Approximate values from a learned model (not simulated directly).

[ML-RPBE] Hf3Mg2N [P4132], (221) surface: RPBE-calculated nitrogen adsorption energy ΔE_N* = -2.94 eV
[ML-r²SCAN+rVV10] BaCs2S2 [Ibam]: modulus of rigidity = 4.9 GPa
[ML-r²SCAN with HSE06 band edges] LaNi3 on AlGaN2(0001) (remark: this method failed a lab check): electron barrier height = 1.06 eV
[ML-r²SCAN] ZnPt3Mn [C2/c]: estimated Eg = 0.00 eV
[ML-r²SCAN] amorphous As82Ti18 oxide (remark: a learned potential made the glass): estimated gap with tail states = 3.12 eV
[ML-r²SCAN with HSE06's shift] amorphous La74Ba15Si11 oxynitride with 23% N (remark: a learned potential made the glass; this method failed a lab check): estimated Tauc bandgap Eg = 3.14 eV
[ML-r²SCAN+rVV10] ZnAl2Te4 [I-4], Al and Zn on each other's sites, charge: 0: formation energy of a pair of neighbouring anti-site defects = 0.32 eV
[ML-r²SCAN with HSE06 band edges] Mo2N/InAlAs2 (001) contact (remark: this method failed a lab check): electron barrier height = 0.56 eV
[ML-r²SCAN+rVV10] Ga2Se2S [R3m]: estimated Eg = 1.60 eV
[ML-r²SCAN+rVV10] K2CrP2S7 [C2/m]: conduction-band effective mass = 5.8 m_0
[ML-r²SCAN+rVV10] amorphous Sb-Se-As (33 at.% Se and 32 at.% As, balance Sb) (remark: a learned potential made the glass): mass per unit volume = 5.31 g/cm³
[ML-r²SCAN] Sn [Fd-3m], dilute Mo solute: E_sol relative to the pure solute element = 3.20 eV
[ML-r²SCAN] PtCa2Ge2 (100) [C2/m]: workfunction = 2.57 eV
[ML-r²SCAN] amorphous Hf43Si32Zr25 oxide (remark: a learned potential made the glass): static dielectric constant = 13.5
[ML-r²SCAN] amorphous Co-B-Fe-C (26 at.% B, 14 at.% Fe and 9 at.% C, balance Co) (remark: a learned potential made the glass): E_form = 0.08 eV atom⁻¹
[ML-r²SCAN+rVV10] ML BiOBr contacted by Al (111): rigid work of separation = 0.29 J m⁻²
[ML-r²SCAN+rVV10] B-type pentoxide-type Nb2O5 (100) covered by Ir (111) (remark: this method failed a lab check): work of interfacial separation per unit area = 1.16 J m⁻²
[ML-r²SCAN+rVV10] Re2HgO8 [P-3]: conduction-band effective mass = 2.60 m_0
[ML-r²SCAN] Y2Ge3Cr9 [C2/c]: plasma energy ħω_p = 1.41 eV
[ML-r²SCAN with HSE06 band edges] Na3SbS4 (sodium thioantimonate) [Pmn21], sodium interstitial (Na_i), growth conditions giving the lowest defect formation energy (remark: further charges may be stable): formation energy with the Fermi level at midgap = 0.36 eV
[ML-r²SCAN] amorphous Cu-N-Ti (35 at.% N and 12 at.% Ti, balance Cu) (remark: a learned potential made the glass): E_form = -0.04 eV atom⁻¹
[ML-r²SCAN+rVV10 with HSE06 band edges] ML PdSe2 contacted by In (001) (remark: this method failed a lab check): electron barrier height = 0.65 eV
[ML-r²SCAN+rVV10] Rb6CdBr8 [Fm-3m]: modulus of rigidity = 7.1 GPa
[ML-r²SCAN+rVV10 with HSE06 band edges] PbSb2O6 (10-11) on InGaZnO4 (11-20): valence-band offset (PbSb2O6 minus InGaZnO4) = 0.36 eV